Estimates for ideal, clean interfaces

crystal, theory, remark, work of separation [J/m²]
I4/mcm Pt3Ge(112) on P63mc GaN(11-20), ML-predicted r2SCAN+rVV10, this method failed a lab check: work of separation, 2.14
ThN(111) [Fm-3m] on TiGe2(001) [Fddd], ML-predicted r2SCAN+rVV10, -, 3.04
Ba(110)/Ti-terminated CaTiO3(010) stack, ML-predicted r2SCAN+rVV10, this method failed a lab check: a work of adhesion's change between two substrates, 1.59
Al5C3N(0001) [P63/mmc] on Ba2CaWO6(101) [I4/m], ML-predicted r2SCAN+rVV10, -, 1.05
IrO2(101) [P42/mnm] on NdHg(111) [Pm-3m], ML-predicted r2SCAN+rVV10, -, 4.12
NdMg2(110) [Fd-3m] on Co(0001) [P63/mmc], ML-predicted r2SCAN+rVV10, -, 2.96
TbZn(111) [Pm-3m] on ZrSiS(001) [P4/nmm], ML-predicted r2SCAN+rVV10, -, 1.87
Pm-3m NbIr3(100) on P-31m SrSb2O6(10-12), ML-predicted r2SCAN+rVV10, this method failed a lab check: work of separation, 2.95